Within ML-r2SCAN meta-GGA, Zn₂NbIn (P4/mmm, tetragonal) is found to have an interband ε_2 at 1 eV of 13.
Within ML-r2SCAN meta-GGA, HfCr₂Pt (P4/mmm, tetragonal) is found to have an interband ε_2 at 1 eV of 26.
Within ML-r2SCAN meta-GGA, ZrRh6As4 (P-1) is found to have an interband ε_2 at 1 eV of 30.
Within ML-r2SCAN meta-GGA, Pd₃Ni₃Ga₂ (Pmmm, orthorhombic) is found to have an interband ε_2 at 1 eV of 46.
Within ML-r2SCAN meta-GGA, Ba₃Mg₃Rh₈ (Fm-3m, cubic) is found to have an interband ε_2 at 1 eV of 41.
Ru₂FeGa₃ (Cmmm, orthorhombic) was studied in ML-r2SCAN meta-GGA, where its interband ε_2 at 1 eV equals 26.
Ba2PtAuSn4 (Amm2) was studied in ML-r2SCAN meta-GGA, where its interband ε_2 at 1 eV equals 19.
Within ML-r2SCAN meta-GGA, Sr₂Ca₃Al₅Si₅ (P-6m2, hexagonal) is found to have an interband ε_2 at 1 eV of 13.
Within ML-r2SCAN meta-GGA, Ti₃Zn₄ (I4/mmm, tetragonal) is found to have an interband ε_2 at 1 eV of 29.
FeV3As5 (P6/mmm) was studied in ML-r2SCAN+rVV10, where its interband ε_2 at 1 eV equals 31.
Within ML-r2SCAN meta-GGA, La₂Cu₄Ga₃Sn (P-4m2, tetragonal) is found to have an interband ε_2 at 1 eV of 26.
Within ML-r2SCAN meta-GGA, SbMo₆S₈ (R-3, rhombohedral) is found to have an interband ε_2 at 1 eV of 6.
Within ML-r2SCAN meta-GGA, ScZnGe (Pnma, orthorhombic) is found to have an interband ε_2 at 1 eV of 26.
DyIn₂Ni₃B₂Au₃ (C2/m, monoclinic) was studied in ML-r2SCAN meta-GGA, where its interband ε_2 at 1 eV equals 34.
Y₂Zr₂N₃ (C2/m, monoclinic) was studied in ML-r2SCAN meta-GGA, where its interband ε_2 at 1 eV equals 24.
W₆C₂AsSe₃ (C2/m, monoclinic) was studied in ML-r2SCAN meta-GGA, where its interband ε_2 at 1 eV equals 25.
Within ML-r2SCAN meta-GGA, Mn₁₂Al₉VAg₂ (P4/mmm, tetragonal) is found to have an interband ε_2 at 1 eV of 30.
ScHfZn₃ (Cmcm, orthorhombic) was studied in ML-r2SCAN meta-GGA, where its interband ε_2 at 1 eV equals 31.
Within ML-r2SCAN meta-GGA, NaLa3Ag4 (P4/mmm) is found to have an interband ε_2 at 1 eV of 24.
Within ML-r2SCAN meta-GGA, Sr₄Pd₅P₅ (Cmcm, orthorhombic) is found to have an interband ε_2 at 1 eV of 17.
Within ML-r2SCAN meta-GGA, Zr₄C₂SiS (P-6m2, hexagonal) is found to have an interband ε_2 at 1 eV of 30.
Within ML-r2SCAN meta-GGA, Zr3Sc4Cr6C8Se2 (P2/m) is found to have an interband ε_2 at 1 eV of 24.
Within ML-r2SCAN meta-GGA, Y₃NGa₂ (Immm, orthorhombic) is found to have an interband ε_2 at 1 eV of 21.
Within ML-r2SCAN meta-GGA, Ca₂Fe₆As₅ (I4/mmm, tetragonal) is found to have an interband ε_2 at 1 eV of 21.
GeRuAl2 (P4/mmm) was studied in ML-r2SCAN meta-GGA, where its interband ε_2 at 1 eV equals 23.
BaMgGa₂Ni (I-4m2, tetragonal) was studied in ML-r2SCAN meta-GGA, where its interband ε_2 at 1 eV equals 25.
Within ML-r2SCAN meta-GGA, NiAs₂ (nickel diarsenide) (Pnnm, orthorhombic) is found to have an interband ε_2 at 1 eV of 21.
Ba₃Mg₆ZnGa₃Pd₂ (Cmmm, orthorhombic) was studied in ML-r2SCAN meta-GGA, where its interband ε_2 at 1 eV equals 33.
Within ML-r2SCAN meta-GGA, Sr₂Th₆RhIr (Fm-3m, cubic) is found to have an interband ε_2 at 1 eV of 39.
Within ML-r2SCAN meta-GGA, Ag₃F (P2₁/m, monoclinic) is found to have an interband ε_2 at 1 eV of 12.
La2Au2SnGe (P3m1) was studied in ML-r2SCAN meta-GGA, where its interband ε_2 at 1 eV equals 27.
SrAu₂Pd (Cmcm, orthorhombic) was studied in ML-r2SCAN meta-GGA, where its interband ε_2 at 1 eV equals 28.